Surrogate-model predictions

LaRu2(110) [Fd-3m] on CaSnO3(100) [Pnma]
functional: ML-estimated r2SCAN+rVV10
remark: this method failed a lab check: work of separation
ideal work of separation: 2.88 J m-2

TiGa3(101) [I4/mmm] on Ti5Te4(110) [I4/m]
functional: ML-estimated r2SCAN+rVV10
ideal work of separation: 1.32 J m-2

ErSb(100) [Fm-3m] on MgTe2(100) [Pa-3]
functional: ML-estimated r2SCAN+rVV10
remark: this method failed a lab check: work of separation
ideal work of separation: 0.56 J m-2

V(110) [Im-3m] on Na2Se(111) [Fm-3m]
functional: ML-estimated r2SCAN+rVV10
remark: this method failed a lab check: work of separation
ideal work of separation: 0.68 J m-2

I4/mcm Hf2Si(001) on I4/mcm RbN3(001)
functional: ML-estimated r2SCAN+rVV10
remark: this method failed a lab check: work of separation
ideal work of separation: 3.45 J m-2

Fm-3m Ag(100) on Pnma YAlO3(100)
functional: ML-estimated r2SCAN+rVV10
remark: this method failed a lab check: work of separation
ideal work of separation: 0.97 J m-2

CoSn(0001) [P6/mmm] on Ba2PdF6(100) [Cmce]
functional: ML-estimated r2SCAN+rVV10
remark: this method failed a lab check: work of separation
ideal work of separation: 0.81 J m-2

SrSnO3(010) [Pnma] on CsCl(100) [Pm-3m]
functional: ML-estimated r2SCAN+rVV10
ideal work of separation: 0.65 J m-2

VRh3(100) [Pm-3m] on Bi2Te2Se(0001) [R-3m]
functional: ML-estimated r2SCAN+rVV10
remark: this method failed a lab check: work of separation
ideal work of separation: 1.83 J m-2

Zr(10-10) [P6_3/mmc] on LiGa(100) [Fd-3m]
functional: ML-estimated r2SCAN+rVV10
ideal work of separation: 2.39 J m-2

P6/mmm YCu5(10-10) on Fm-3m Pt(111)
functional: ML-estimated r2SCAN+rVV10
ideal work of separation: 4.52 J m-2

NaYS2(10-14) [R-3m] on SiS2(010) [Ibam]
functional: ML-estimated r2SCAN+rVV10
ideal work of separation: 0.35 J m-2

GeO2(100) [P4_2/mnm] on IrAs3(110) [Im-3]
functional: ML-estimated r2SCAN+rVV10
ideal work of separation: 1.05 J m-2

TiB(210) [Pnma] on BaAg5(10-10) [P6/mmm]
functional: ML-estimated r2SCAN+rVV10
ideal work of separation: 2.1 J m-2

Os(0001) in contact with Co-terminated CoSi(111)
functional: ML-estimated r2SCAN+rVV10
remark: this method has passed no lab check, and failed one on pairs that react
ideal work of separation: 4.07 J m-2

SrHg(111) [Pm-3m] on 4H SiC(11-20)
functional: ML-estimated r2SCAN+rVV10
remark: this method failed a lab check: work of separation
ideal work of separation: 1.83 J m-2

Ga(010) in contact with LaScO3(001)
functional: ML-estimated r2SCAN+rVV10
remark: this method failed a lab check: a work of adhesion's change between two substrates
ideal work of separation: 1.11 J m-2

Ti(0001) on ZrO2(−111) (baddeleyite structure)
functional: ML-estimated r2SCAN+rVV10
remark: this method failed a lab check: a work of adhesion's change between two substrates
ideal work of separation: 2.57 J m-2

Ru5Si3(110) [Pbam] on IrF3(01-12) [R-3c]
functional: ML-estimated r2SCAN+rVV10
remark: this method failed a lab check: work of separation
ideal work of separation: 1.95 J m-2

TiIr3(100) [Pm-3m] on Mo(110) [Im-3m]
functional: ML-estimated r2SCAN+rVV10
ideal work of separation: 5.9 J m-2

MgAg(100) [Pm-3m] on PbSe(100) [Fm-3m]
functional: ML-estimated r2SCAN+rVV10
remark: this method failed a lab check: work of separation
ideal work of separation: 0.99 J m-2

FeCo(110) [Pm-3m] on FeNi3(100) [Pm-3m]
functional: ML-estimated r2SCAN+rVV10
ideal work of separation: 4.83 J m-2

CrB4(101) [Pnnm] on LaCuO3(01-12) [R-3c]
functional: ML-estimated r2SCAN+rVV10
ideal work of separation: 4.78 J m-2

Pm-3m Cu3Au(100) on P-421c Pd4S(001)
functional: ML-estimated r2SCAN+rVV10
ideal work of separation: 3.8 J m-2